Surrogate-model predictions for real and hypothetical materials (not simulated directly):

We ran ML-r2SCAN+rVV10 on amorphous zirconium-tellurium-selenium (22 at.% Zr, 25 at.% Te and 53 at.% Se) (remark: a learned potential made the glass) and found that its Young's modulus is 27 GPa.